# Learned estimates of DFT results for real and hypothetical materials (not simulated directly)

Formula & Method & Remark & Electron barrier from the first layer into the second [eV] \\
\hline
junction between Hg$_{0.625}$Zn$_{0.375}$S$_{0.8125}$Te$_{0.1875}$ and Zn$_{0.0625}$Cd$_{0.5}$Mg$_{0.4375}$S$_{0.625}$Se$_{0.375}$ (substrate: Zn$_{0.0625}$Cd$_{0.9375}$S(110)) & ML-HSE06 with spin–orbit coupling & this method failed a lab check & 0.95 \\
Mg0.1875Zn0.8125O/In0.0625Al0.25Ga0.6875N on In0.3125Al0.6875N(10−10) & ML-HSE06 with spin–orbit coupling & this method failed a lab check & 0.17 \\
junction between In$_{0.5}$Al$_{0.0625}$Ga$_{0.4375}$As and In$_{0.9375}$Al$_{0.0625}$As$_{0.4375}$P$_{0.5625}$ (substrate: ScAs(001)) & ML-HSE06 with spin–orbit coupling & this method failed a lab check & 0.05 \\
GaAs0.4375P0.5625/AlP on Al0.9375Ga0.0625P(001) & ML-HSE06 with spin–orbit coupling & this method failed a lab check & -0.63 \\
InAs0.75P0.25/AlAs0.25Sb0.75 on GaAs0.3125Sb0.6875(001) & ML-HSE06 with spin–orbit coupling & this method failed a lab check & 1.07 \\
In0.1875Al0.25Ga0.5625As/Al0.0625Ga0.9375As0.5625Sb0.4375 on GaAs(110) & ML-HSE06 with spin–orbit coupling & this method failed a lab check & 0.01 \\
junction between In$_{0.375}$Ga$_{0.625}$As and In$_{0.125}$Al$_{0.875}$As$_{0.625}$Sb$_{0.375}$ (substrate: InP(001)) & ML-HSE06 with spin–orbit coupling & this method failed a lab check & 0.90 \\
junction between In$_{0.5}$Ga$_{0.5}$As$_{0.875}$P$_{0.125}$ and In$_{0.6875}$Ga$_{0.3125}$As$_{0.125}$P$_{0.875}$ (substrate: InP(001)) & ML-HSE06 with spin–orbit coupling & this method failed a lab check & 0.25 \\
junction between In$_{0.5}$Ga$_{0.5}$As and InAs$_{0.625}$P$_{0.375}$ (substrate: ZnTe(001)) & ML-HSE06 with spin–orbit coupling & this method failed a lab check & 0.08 \\
junction between Si$_{0.5}$Ge$_{0.5}$ and Si$_{0.875}$Ge$_{0.0625}$Sn$_{0.0625}$ (substrate: Si(001)) & ML-HSE06 with spin–orbit coupling & this method failed a lab check & -0.18 \\
junction between germanium and Si$_{0.46875}$Ge$_{0.4375}$Sn$_{0.09375}$ (substrate: Si(001)) & ML-HSE06 with spin–orbit coupling & this method failed a lab check & -0.27 \\
junction between germanium and aluminum phosphide (substrate: Ge(001)) & ML-HSE06 with spin–orbit coupling & this method failed a lab check & -0.46 \\
junction between Al$_{0.375}$Ga$_{0.625}$N and In$_{0.125}$Al$_{0.25}$Ga$_{0.625}$N (substrate: ZnO(10$\bar{1}$0)) & ML-HSE06 with spin–orbit coupling & this method failed a lab check & -0.41 \\
Zn0.5Cd0.5Se/Al0.4375Ga0.5625As0.125Sb0.875 on AlAs0.25Sb0.75(001) & ML-HSE06 with spin–orbit coupling & this method failed a lab check & 0.84 \\
junction between In$_{0.3125}$Ga$_{0.6875}$As$_{0.3125}$Sb$_{0.6875}$ and Al$_{0.625}$Ga$_{0.375}$Sb (substrate: In$_{0.625}$Al$_{0.375}$As(001)) & ML-HSE06 with spin–orbit coupling & this method failed a lab check & 0.52 \\
junction between Al$_{0.9375}$Ga$_{0.0625}$P and GaAs$_{0.875}$Sb$_{0.125}$ (substrate: Si$_{0.1875}$Ge$_{0.8125}$(001)) & ML-HSE06 with spin–orbit coupling & this method failed a lab check & 0.32 \\
junction between Al$_{0.375}$Ga$_{0.625}$As and In$_{0.1875}$Al$_{0.8125}$P (substrate: GaAs(001)) & ML-HSE06 with spin–orbit coupling & this method failed a lab check & -0.45 \\
junction between In$_{0.625}$Al$_{0.375}$As$_{0.75}$P$_{0.25}$ and In$_{0.5625}$Al$_{0.4375}$As$_{0.625}$P$_{0.375}$ (substrate: In$_{0.625}$Al$_{0.375}$As(001)) & ML-HSE06 with spin–orbit coupling & this method failed a lab check & 0.14 \\
Si0.21875Ge0.78125/Si0.875Ge0.125 on Si0.75Ge0.25(110) & ML-HSE06 with spin–orbit coupling & this method failed a lab check & -0.22 \\
In0.625Al0.25Ga0.125As/In0.625Ga0.375As0.625Sb0.375 on InP(001) & ML-HSE06 with spin–orbit coupling & this method failed a lab check & -0.07 \\
junction between In$_{0.125}$Al$_{0.6875}$Ga$_{0.1875}$N and Mg$_{0.375}$Zn$_{0.625}$O (substrate: ZnO(10$\bar{1}$0)) & ML-HSE06 with spin–orbit coupling & this method failed a lab check & -0.19 \\
junction between aluminum phosphide and In$_{0.0625}$Ga$_{0.9375}$As$_{0.0625}$P$_{0.9375}$ (substrate: GaAs(001)) & ML-HSE06 with spin–orbit coupling & this method failed a lab check & 0.42 \\
AlAs0.9375P0.0625/Al0.625Ga0.375As0.75Sb0.25 on GaAs(001) & ML-HSE06 with spin–orbit coupling & this method failed a lab check & 0.17 \\
junction between In$_{0.1875}$Al$_{0.125}$Ga$_{0.6875}$As and Al$_{0.8125}$Ga$_{0.1875}$As (substrate: GaAs(001)) & ML-HSE06 with spin–orbit coupling & this method failed a lab check & 0.27 \\
junction between In$_{0.1875}$Al$_{0.6875}$Ga$_{0.125}$P and In$_{0.875}$Ga$_{0.125}$As$_{0.5}$P$_{0.5}$ (substrate: AlP$_{0.3125}$Sb$_{0.6875}$(001)) & ML-HSE06 with spin–orbit coupling & this method failed a lab check & -0.35 \\
Zn0.625Mg0.375S0.9375Te0.0625/In0.3125Ga0.6875As on Al0.3125Ga0.6875As(001) & ML-HSE06 with spin–orbit coupling & this method failed a lab check & -0.60 \\
junction between indium arsenide and In$_{0.125}$Al$_{0.875}$As (substrate: In$_{0.3125}$Al$_{0.6875}$As$_{0.4375}$Sb$_{0.5625}$(001)) & ML-HSE06 with spin–orbit coupling & this method failed a lab check & 0.88 \\
junction between In$_{0.125}$Ga$_{0.875}$As and In$_{0.25}$Al$_{0.75}$As (substrate: In$_{0.375}$Al$_{0.625}$As(001)) & ML-HSE06 with spin–orbit coupling & this method failed a lab check & 0.65 \\
AlP0.9375Sb0.0625/GaP on AlAs(110) & ML-HSE06 with spin–orbit coupling & this method failed a lab check & 0.26 \\
Zn0.1875Mg0.8125S/GaP on GaP(001) & ML-HSE06 with spin–orbit coupling & this method failed a lab check & -0.07 \\
AlAs0.6875Sb0.3125/In0.25Al0.75As0.375P0.625 on InP(001) & ML-HSE06 with spin–orbit coupling & this method failed a lab check & -0.23 \\
junction between In$_{0.1875}$Ga$_{0.8125}$As$_{0.6875}$Sb$_{0.3125}$ and aluminum arsenide (substrate: In$_{0.25}$Al$_{0.75}$As(001)) & ML-HSE06 with spin–orbit coupling & this method failed a lab check & 0.26 \\